Estimates for ideal, clean interfaces

* Ca(110) on top of NbIr3(100): ML-estimated r²SCAN+rVV10 work of separation (WoS) 3.11 J/m2
* Mo2N(101) on top of Ti3AlC2(0001): ML-estimated r²SCAN+rVV10 work of separation (WoS) 4.32 J/m2
* FePd(101) on top of YGa2(11-20): ML-estimated r²SCAN+rVV10 work of separation (WoS) 2.99 J/m2
* ScB2(10-11) on top of Zr2InN(10-10): ML-estimated r²SCAN+rVV10 work of separation (WoS) 1.73 J/m2
* Ca2Ta2O7(100) on top of WO3(001): ML-estimated r²SCAN+rVV10 work of separation (WoS) 0.97 J/m2
* BaF2(110) on top of TeO2(110): ML-estimated r²SCAN+rVV10 work of separation (WoS) 0.31 J/m2
* Al(001) on Si2N2O(010) (sinoite structure): ML-estimated r²SCAN+rVV10 (remark: this method failed its lab check) interfacial cleavage energy 1.76 J/m2
* Fm-3m Al(111) on Pm-3n Nb3Pt(100): ML-estimated r²SCAN+rVV10 work of separation (WoS) 3.78 J/m2
* P-3m1 HfSe2(0001) on Cmcm InBr(010): ML-estimated r²SCAN+rVV10 work of separation (WoS) 0.32 J/m2
* Ir2P(111) on top of Fe(111): ML-estimated r²SCAN+rVV10 work of separation (WoS) 4.9 J/m2
* MgPd(100) on top of MgI2(0001): ML-estimated r²SCAN+rVV10 (remark: this method failed a lab check: work of separation) work of separation (WoS) 0.62 J/m2
* Pnma Ni2Ge(100) on R-3 Pd20Te7(11-20): ML-estimated r²SCAN+rVV10 work of separation (WoS) 2.55 J/m2
* Pt(100) on top of KI(110): ML-estimated r²SCAN+rVV10 (remark: this method failed a lab check: work of separation) work of separation (WoS) 0.9 J/m2
* LaInO3(010) covered by RuAl(110): ML-estimated r²SCAN+rVV10 (remark: this method failed a lab check: a work of adhesion's change between two substrates) interfacial cleavage energy 2.55 J/m2
* ε-TaN-type TaN(10−11) covered by CoAl(110): ML-estimated r²SCAN+rVV10 (remark: this method has passed no lab check, and failed one on pairs that react) interfacial cleavage energy 3.18 J/m2
* Bi2GeO5(110) on top of hexagonal GaN(10-10): ML-estimated r²SCAN+rVV10 work of separation (WoS) 1.84 J/m2
* Pd4Se(110) on top of CaHI(001): ML-estimated r²SCAN+rVV10 (remark: this method failed a lab check: work of separation) work of separation (WoS) 0.71 J/m2
* CrSb(10-10) on top of WTe2(001): ML-estimated r²SCAN+rVV10 work of separation (WoS) 0.27 J/m2
* Ta6S(001) on top of NbGa3(101): ML-estimated r²SCAN+rVV10 work of separation (WoS) 4.69 J/m2
* Fm-3m HfB12(100) on Pnma Ir2Si(001): ML-estimated r²SCAN+rVV10 work of separation (WoS) 4.01 J/m2
* Ca(111) on top of PbI2(0001): ML-estimated r²SCAN+rVV10 (remark: this method failed a lab check: work of separation) work of separation (WoS) 0.98 J/m2
* ZnGa2Te4(001) on top of LaCuO2(01-12): ML-estimated r²SCAN+rVV10 work of separation (WoS) 0.91 J/m2
* P63/mmc Zn(0001) on Pm-3m ThTe(111): ML-estimated r²SCAN+rVV10 work of separation (WoS) 1.79 J/m2
* HgPo(110) on top of AuBr(001): ML-estimated r²SCAN+rVV10 (remark: this method failed a lab check: work of separation) work of separation (WoS) 0.34 J/m2
* Pt(100) on top of TmN(100): ML-estimated r²SCAN+rVV10 (remark: this method failed a lab check: work of separation) work of separation (WoS) 2.86 J/m2
* Pnma SrGd2O4(001) on Fm-3m K2SnCl6(110): ML-estimated r²SCAN+rVV10 work of separation (WoS) 0.61 J/m2
* ThOSe(001) on top of TiNiSn(100): ML-estimated r²SCAN+rVV10 work of separation (WoS) 1.85 J/m2
* Mo3Si(100) on top of ZrSe3(001): ML-estimated r²SCAN+rVV10 (remark: this method failed a lab check: work of separation) work of separation (WoS) 2.19 J/m2
* K(111) on top of NbGa3(001): ML-estimated r²SCAN+rVV10 work of separation (WoS) 1.11 J/m2
* ZrN(110) covered by Rh(001): ML-estimated r²SCAN+rVV10 (remark: this method has passed no lab check, and failed one on pairs that react) interfacial cleavage energy 4.58 J/m2
* Pbam Ti9Se2(010) on Pm-3m CsPbF3(110): ML-estimated r²SCAN+rVV10 (remark: this method failed a lab check: work of separation) work of separation (WoS) 1.03 J/m2
* YF3(010) covered by Na(110): ML-estimated r²SCAN+rVV10 (remark: this method failed a lab check: a work of adhesion's change between two substrates) interfacial cleavage energy 0.42 J/m2